Task: estimate the ML-r2SCAN result for CsPbIO6 [#182].
Answer: frequency of the highest polar LO mode 678 cm^-1

Q: What does ML-r2SCAN give for SrTiF6 [#67]?
A: The frequency of the highest polar LO mode is 720 cm^-1.

Q: What does ML-r2SCAN give for Ba7Br2F12 [P-6]?
A: The frequency of the highest polar LO mode is 353 cm^-1.

Q: What does ML-PBEsol+U give for SbP4O12 [#15]?
A: The frequency of the highest polar LO mode is 1348 cm^-1.